Machine-learning estimates, not calculations

- Sc2O3 (No. 206), Sn_i diffusion, bixbyite, q=+4: estimated r2SCAN meta-GGA migration barrier 2.16 eV
- ZnO (P63mc), Mn migration by the interstitial mechanism, wurtzite, charge +4: estimated HSE06 hybrid DFT migration barrier 1.32 eV
- GaP (No. 216), Se_i diffusion, zinc-blende, q=+4: ML-r2SCAN meta-GGA migration barrier 1.96 eV
- Al2O3 (No. 167), Cd_i diffusion, corundum, q=+2: ML-HSE06 hybrid DFT migration barrier 2.12 eV
- SiO2 (No. 154), Br_i diffusion, α-quartz, q=-1: ML-predicted HSE06 hybrid DFT migration barrier 0.27 eV
- SiC (No. 216), Zr–vacancy pair moving on the Si sublattice, 3C, q=+4: estimated r2SCAN meta-GGA migration barrier 5.12 eV
- YOF (No. 166), interstitial vanadium diffusion, rhombohedral, q=+3: estimated r2SCAN meta-GGA migration barrier 1.87 eV
- SnO2 (No. 136), W_i diffusion, rutile, q=+1: estimated r2SCAN meta-GGA migration barrier 1.35 eV